# A fitted model's guesses for materials that may not exist (not simulated directly)

When tetragonal ZnSiAs2(100) covered by tetragonal NbAs(001) is calculated with ML-r2SCAN+rVV10 with HSE06 band edges (remark: this method failed a lab check), the electron injection barrier is 1.34 eV.
We ran ML-r2SCAN+rVV10 with HSE06 band edges on C2/m Nb6C5(11-1) on P21 AsS2(100) (remark: this method failed a lab check) and found that its electron injection barrier is 1.05 eV.
When trigonal Sm2O2S(01-11) covered by orthorhombic HfSi(110) is calculated with ML-r2SCAN+rVV10 with HSE06 band edges (remark: this method failed a lab check; 4f levels left out), the electron injection barrier is 1.05 eV.
When 4H-CdBr2(0001) [4H polytype] covered by orthorhombic Ru5Si3(100) is calculated with ML-r2SCAN+rVV10 with HSE06 band edges (remark: this method failed a lab check), the electron injection barrier is 0.12 eV.
We ran ML-r2SCAN+rVV10 with HSE06 band edges on loellingite FeAs2(101) covered by orthorhombic Y3Ge5(011) (remark: this method failed a lab check) and found that its electron injection barrier is 0.71 eV.
When tetragonal KN3(001) covered by tetragonal Ta2Se(001) is calculated with ML-r2SCAN+rVV10 with HSE06 band edges (remark: this method failed a lab check), the electron injection barrier is 2.69 eV.
When P4/mmm TaRu(101) on R3m MoS2(0001) is calculated with ML-r2SCAN+rVV10 with HSE06 band edges (remark: this method failed a lab check), the electron injection barrier is 0.60 eV.
We ran ML-r2SCAN+rVV10 with HSE06 band edges on Fm-3m TaC(100) on Ia-3 Mg3P2(100) (remark: this method failed a lab check) and found that its electron injection barrier is 0.67 eV.
We ran ML-r2SCAN+rVV10 with HSE06 band edges on Pm-3m TmIn3(100) on Im-3 IrP3(110) (remark: this method failed a lab check; 4f levels left out) and found that its electron injection barrier is 1.05 eV.
When columbite MgNb2O6(010) covered by tetragonal TaP(001) is calculated with ML-r2SCAN+rVV10 with HSE06 band edges (remark: this method failed a lab check), the electron injection barrier is 0.85 eV.
When γ-AgI(100) covered by fcc Pd(111) is calculated with ML-r2SCAN+rVV10 with HSE06 band edges (remark: this method failed a lab check), the electron injection barrier is 1.32 eV.
When cubic YNiBi(110) covered by hexagonal Cr2AlC(0001) is calculated with ML-r2SCAN+rVV10 with HSE06 band edges (remark: this method failed a lab check), the electron injection barrier is 0.10 eV.
When tetragonal InGaSb2(100) [zincblende (110)] covered by hexagonal ZrB2(11-20) is calculated with ML-r2SCAN+rVV10 with HSE06 band edges (remark: this method failed a lab check), the electron injection barrier is -0.05 eV.
When I4/mcm Ta2B(001) on Ibam SiSe2(010) is calculated with ML-r2SCAN+rVV10 with HSE06 band edges (remark: this method failed a lab check), the electron injection barrier is 1.33 eV.
We ran ML-r2SCAN+rVV10 with HSE06 band edges on tetragonal La2O2Te(103) covered by body-centered tetragonal In(101) (remark: this method failed a lab check) and found that its electron injection barrier is 1.36 eV.
When P63mc Ru7B3(10-10) on P212121 GeF2(101) is calculated with ML-r2SCAN+rVV10 with HSE06 band edges (remark: this method failed a lab check), the electron injection barrier is 2.68 eV.
When cubic GaN(110) covered by orthorhombic Cu3Sn(001) is calculated with ML-r2SCAN+rVV10 with HSE06 band edges (remark: this method failed a lab check), the electron injection barrier is 1.04 eV.
When orthorhombic Rb2PtS2(011) covered by cubic Yb(110) is calculated with ML-r2SCAN+rVV10 with HSE06 band edges (remark: this method failed a lab check), the electron injection barrier is 0.32 eV.
When monoclinic LaTaO4(001) covered by hexagonal Ti(0001) is calculated with ML-r2SCAN+rVV10 with HSE06 band edges (remark: this method failed a lab check), the electron injection barrier is 0.67 eV.
When orthorhombic BaTiO3(100) covered by CsCl-type SmRh(111) is calculated with ML-r2SCAN+rVV10 with HSE06 band edges (remark: this method failed a lab check; 4f levels left out), the electron injection barrier is 0.22 eV.
We ran ML-r2SCAN+rVV10 with HSE06 band edges on Fd-3m LaNi2(111) on Pnma YScO3(110) (remark: this method failed a lab check) and found that its electron injection barrier is 2.18 eV.
When X1-La2SiO5(100) covered by hexagonal Re(10-11) is calculated with ML-r2SCAN+rVV10 with HSE06 band edges (remark: this method failed a lab check), the electron injection barrier is 2.25 eV.
When trigonal Ag2BaS2(0001) covered by hexagonal MoC(10-11) is calculated with ML-r2SCAN+rVV10 with HSE06 band edges (remark: this method failed a lab check), the electron injection barrier is -0.04 eV.
When P42/mnm MoO2(001) on Pnma BeAl2O4(100) is calculated with ML-r2SCAN+rVV10 with HSE06 band edges (remark: this method failed a lab check), the electron injection barrier is 4.98 eV.
We ran ML-r2SCAN+rVV10 with HSE06 band edges on chalcopyrite MgGeP2(001) covered by fcc Au(110) (remark: this method failed a lab check) and found that its electron injection barrier is 1.30 eV.
We ran ML-r2SCAN+rVV10 with HSE06 band edges on P4/mmm NbRu(101) on P-3m1 CaMg2As2(10-11) (remark: this method failed a lab check) and found that its electron injection barrier is 0.55 eV.
When P-3m1 PdTe2(0001) on Cmc21 Bi2GeO5(100) is calculated with ML-r2SCAN+rVV10 with HSE06 band edges (remark: this method failed a lab check), the electron injection barrier is 0.60 eV.
We ran ML-r2SCAN+rVV10 with HSE06 band edges on trigonal BaMg2P2(10-11) covered by rhombohedral NiS(11-20) (remark: this method failed a lab check) and found that its electron injection barrier is 1.22 eV.
We ran ML-r2SCAN+rVV10 with HSE06 band edges on Pm-3m PrCd(100) on R-3c AlF3(11-20) (remark: this method failed a lab check; 4f levels left out) and found that its electron injection barrier is 2.21 eV.
We ran ML-r2SCAN+rVV10 with HSE06 band edges on P63/mmc Ti2GaC(0001) on F-43m TiPtSn(100) (remark: this method failed a lab check) and found that its electron injection barrier is 0.80 eV.
When hexagonal Li3P(10-11) covered by rhombohedral Sb(0001) is calculated with ML-r2SCAN+rVV10 with HSE06 band edges (remark: this method failed a lab check), the electron injection barrier is 0.67 eV.
When tetragonal Cu2CdSiTe4(001) covered by cubic LaCd(110) is calculated with ML-r2SCAN+rVV10 with HSE06 band edges (remark: this method failed a lab check), the electron injection barrier is 0.60 eV.